Machine-learning estimates, not calculations

| Crystal | Theory | Remark | Work of separation [J/m²] |
|---|---|---|---|
| HfC(100) on top of TaSb2(20-1) | estimated r2SCAN+rVV10 | - | 1.1 |
| KMgH3(110) on top of MoO3(100) | estimated r2SCAN+rVV10 | - | 0.6 |
| Ni(110) on top of IrF3(0001) | estimated r2SCAN+rVV10 | this method failed a lab check: work of separation | 2.8 |
| WC(10-11) on top of ZrTe(10-10) | estimated r2SCAN+rVV10 | - | 1.7 |
| Ta2C(0001) on top of YSF(0001) | estimated r2SCAN+rVV10 | this method failed a lab check: work of separation | 1.3 |
| Ni3Sn4(100) on top of FePt(001) | estimated r2SCAN+rVV10 | - | 3.6 |
| LiBr(100) on top of Gd3NbO7(010) | estimated r2SCAN+rVV10 | - | 0.7 |
| Hf(10-10) on top of TlF(001) | estimated r2SCAN+rVV10 | this method failed a lab check: work of separation | 2.3 |
| KO(110) on top of BaSnO3(110) | estimated r2SCAN+rVV10 | - | 0.9 |
| PtGe(011) on top of SnO2(101) | estimated r2SCAN+rVV10 | this method failed a lab check: work of separation | 1.3 |
| CoSn2(100) on top of TaIr3(111) | estimated r2SCAN+rVV10 | - | 2.7 |
| RuAl(100) on top of Mo3B2(100) | estimated r2SCAN+rVV10 | - | 5.7 |
| RhSi(110) on top of ZrS3(001) | estimated r2SCAN+rVV10 | this method failed a lab check: work of separation | 0.9 |
| P63/mmc Ti3Al(0001) on Pm-3m ScAl3(111) | estimated r2SCAN+rVV10 | - | 3.7 |
| R-3m SrNiF6(11-20) on P-4m2 InGaSb2(001) [zincblende (100)] | estimated r2SCAN+rVV10 | - | 1.7 |
| Fm-3m Ir(110) on Fm-3m Co2MnSi(211) | estimated r2SCAN+rVV10 | - | 5.6 |